Estimated by a model fitted to DFT

formula	space group	system	functional	remark	result
zinc blende gallium arsenide	F-43m, cubic	defect pair of niobium replacing gallium and silver replacing gallium	estimated HSE06	-	binding energy Eb (energy released on pairing) for (Ag_{Ga}-Nb_{Ga}) (q = -2) from Ag_{Ga} (q = -2) + Nb_{Ga} (q = 0) 0.12 eV
β-silicon nitride	P6_3/m, hexagonal	tantalum hopping between interstitial positions, charge state +1	ML-estimated r2SCAN	-	migration barrier 0.94 eV
alpha-quartz silica	-	defect pair of the carbon interstitial and carbon replacing silicon	ML-estimated HSE06	shallow levels aren't counted	ε(1+/0) − Ev 3.65 eV
θ-Al2O3	C2/m	Re on Al's site next to interstitial Li	ML-HSE06	shallow levels aren't counted	ε(1+/0) − Ev 4.69 eV
baddeleyite-type hafnium oxide	-	defect pair of the vanadium interstitial and magnesium replacing hafnium	estimated HSE06	shallow levels aren't counted	ε(1-/2-) − Ev 4.69 eV
C-type yttrium oxide	-	defect pair of niobium replacing yttrium and magnesium replacing yttrium	estimated HSE06	-	binding energy Eb (energy released on pairing) for (Mg_{Y}-Nb_{Y}) (q = 0) from Mg_{Y} (q = -1) + Nb_{Y} (q = +1) 0.45 eV
4H-silicon carbide	-	defect pair of tellurium replacing carbon and chlorine replacing silicon	estimated HSE06	shallow levels aren't counted	ε(0/1-) − Ev 2.72 eV
monoclinic zirconia	P2_1/c, monoclinic	migration of the Fe_{Zr}–V_{Zr} pair, charge state -5	estimated HSE06	-	migration barrier 2.28 eV
ZrSiO4	I41/amd	Pd migration by the interstitial mechanism, zircon-type, charge 0	ML-predicted r2SCAN	-	migration barrier 0.14 eV
β-gallium oxide	C2/m, monoclinic	cobalt hopping between interstitial positions, charge state 0	ML-predicted r2SCAN	-	migration barrier 0.11 eV
gallium antimonide-I	-	defect pair of the hydrogen interstitial and hafnium replacing gallium	estimated HSE06	shallow levels aren't counted	ε(2+/0) − Ev 0.09 eV
α-quartz germanium dioxide	P3_121, trigonal	yttrium hopping between interstitial positions, charge state +1	ML-predicted r2SCAN	-	migration barrier 0.74 eV
sphalerite-type cadmium telluride	-	defect pair of iodine replacing tellurium and iodine replacing tellurium	ML-estimated HSE06	-	binding energy Eb (energy released on pairing) for (I_{Te}-I_{Te}) (q = +2) from I_{Te} (q = +1) + I_{Te} (q = +1) -0.21 eV
2H-molybdenum disulfide	-	defect pair of nitrogen replacing sulfur and aluminum replacing molybdenum	surrogate HSE06	-	binding energy Eb (energy released on pairing) for (Al_{Mo}-N_{S}) (q = -2) from Al_{Mo} (q = -1) + N_{S} (q = -1) -0.07 eV
diamond cubic Si	Fd-3m	interstitial Fe next to interstitial Li	ML-HSE06	-	binding energy Eb (energy released on pairing) for (Fe_{i}-Li_{i}) (q = +2) from Fe_{i} (q = +1) + Li_{i} (q = +1) -0.25 eV
HfSiO4	I41/amd	Be on Hf's site next to Y on Hf's site	estimated HSE06	-	binding energy Eb (energy released on pairing) for (Be_{Hf}-Y_{Hf}) (q = +1) from Be_{Hf} (q = +1) + Y_{Hf} (q = 0) 1.04 eV